Throughout this document, values are a machine-learned model's estimates of what the named functional would produce, not calculations or measurements. Some random noise has been added.

The ML-estimated HSE06 data give the incremental binding energy (separate cluster and interstitial minus the combined complex, all neutral) for the Mn_i defect held at a dopant-vacancy complex of composition Be3V in silicon as 2.27 eV.
Evaluating the binding energy (energy released when two neutral defects form a neutral pair) for a substitutional Sb atom and a single Cl atom replacing Ge side by side in Ge (Fd-3m) with ML-estimated HSE06 gives 1.07 eV.
The entry for a pair of adjacent defects in silicon comprising an interstitial W atom and the Se_Si substitutional defect records the ML-estimated HSE06 pair binding energy (energy of the isolated neutral defects minus that of the neutral pair) as 0.6 eV.
Modelling substitutional Be and a single B atom replacing Ge in adjacent positions in the germanium lattice with ML-estimated HSE06, one finds that the binding energy (cost of moving the two defects far apart, all species neutral) is -0.26 eV.
For the complex formed when Ru at an interstitial site joins a vacancy decorated with three Se on adjacent substitutional sites in germanium, ML-estimated HSE06 gives the attachment energy (one extra neutral interstitial joining a neutral cluster, positive if bound) as about 1.51 eV.
Question: For SiGe, ordered as zinc blende (the real alloy is random) containing the Pd-on-Si substitution and Sr substituting for Si as nearest neighbours, what is the neutral-pair binding energy in ML-estimated HSE06? Answer: 1.31 eV.
